Estimates from a network trained on simulations for real and hypothetical materials (not simulated directly):

fcc In, dilute Al dopant; ML-r2SCAN meta-GGA; heat of solution from its element: 0.5 eV
Ir (Fm-3m), dilute Ru dopant; ML-r2SCAN meta-GGA; heat of solution from its element: -0.2 eV